## CrSnNbO6 in P42nm, temperature: 300
ML-r2SCAN meta-GGA results
mean lattice thermal conductivity with one isotope of each element at 300 K by the Boltzmann equation in r2SCAN: 14.4 W/(m K)

## C7H5ClO2Os in P21/c
ML-HSE06 hybrid DFT results
predicted band gap: 3.93 eV

## amorphous 48.1Y2O3-29.6HfO2-22.2SiO2 (mol%)
ML-r2SCAN+rVV10 results
remark: a learned potential made the glass
density: 5.73 g/cm³

## glassy SiTiON (30.5 at.% Si, 3.4 at.% Ti, 62.8 at.% O and 3.3 at.% N)
ML-r2SCAN meta-GGA results
remark: a learned potential made the glass
formation energy: -2.82 eV/atom

## YNi2(110) on top of Ge2As2Te5(0001)
ML-r2SCAN+rVV10 with HSE06 band edges results
remark: this method failed a lab check
electron barrier: 0.14 eV

## Li4CoNi2CuGe4 in P21/m
ML-r2SCAN meta-GGA results
predicted band gap: 0.00 eV

## R-3m RbLaO2(10-14) on F-43m CdTe(100)
ML-r2SCAN+rVV10 with HSE06 band edges results
valence offset (film less substrate): -1.26 eV

## Y6Zn5GaRh in Cmmm
ML-r2SCAN meta-GGA results
resistivity at 300 K: 54 μΩ cm

## K4Mg3I10 in I4/mmm
ML-r2SCAN+rVV10 results
formation energy: -1.41 eV per atom

## Ni3B(010) on top of NaI(100)
ML-r2SCAN+rVV10 with HSE06 band edges results
remark: this method failed a lab check
electron barrier: 1.48 eV

## LuMo(PO4)3 in P21/c
ML-r2SCANh results
remark: without LO-TO splitting
highest zone-center phonon frequency: 1284 cm⁻¹

## monolayer PdSe2 contacted by IrTe2
ML-r2SCAN+rVV10 with HSE06 band edges results
remark: this method failed a lab check
electron barrier: 1.21 eV

## Au in the Cu matrix (T = 500 K)
ML-r2SCAN meta-GGA results
free energy of segregation to grain boundaries: -0.33 eV

## W3Te2Se4 in P-6m2, substitutional Al impurity at the W site
ML-HSE06 hybrid DFT results
remark: further charges may be stable
transition level above valence band (0/-1): 0.35 eV

## t-zirconia, (100) surface plane, from the bulk band edges
ML-r2SCAN meta-GGA results
ionization potential: 6.33 eV

## LiBaGaF6 in F-43m
ML-HSE06 hybrid DFT results
predicted band gap: 9.09 eV

## La2PtS in Fm-3m, (110) surface plane
ML-r2SCAN meta-GGA results
surface energy: 0.73 J/m²

## In5NiSnMoS10 in R-3
ML-r2SCAN meta-GGA results
remark: without LO-TO splitting
highest zone-center phonon frequency: 321 cm⁻¹

## Sr2Fe3HAs6O22 in P-1
ML-r2SCAN+U results
mean electron effective mass: 33 electron masses

## BaLaRhO4 in I4mm, neutral O vacancy, O-rich
ML-r2SCAN meta-GGA results
formation energy: 3.43 eV

## La5Mg6S2 in P4332
ML-r2SCAN meta-GGA results
shear modulus: 24.1 GPa

## HfS2(0001)/ZnSe(110), lattice match 2
ML-r2SCAN+rVV10 with HSE06 band edges results
valence offset (film less substrate): -0.72 eV

## La2AuGa3 in Fmmm
ML-DFT (PBEsol) results
resistivity at 300 K: 86 μΩ cm

## ordered KBa0.5Ca0.5Mn3As3 in P4/nmm
ML-r2SCAN+rVV10 results
predicted band gap: 0.57 eV